{"formula": "SrCoP2O7", "sg": "P-1", "xc": "ML-r2SCAN+U", "hole mass [m_e]": 18.6}
{"formula": "BaMg2MnF8 (barium magnesium manganese fluoride)", "sg": "C2/m", "xc": "ML-r2SCAN+U", "hole mass [m_e]": 18.7}
{"formula": "NbCl3 (niobium chloride)", "sg": "Amm2", "xc": "ML-r2SCAN+rVV10", "hole mass [m_e]": 2.05}
{"formula": "Co2GdSbO6", "sg": "C2/c", "xc": "ML-r2SCAN+U", "hole mass [m_e]": 5.7}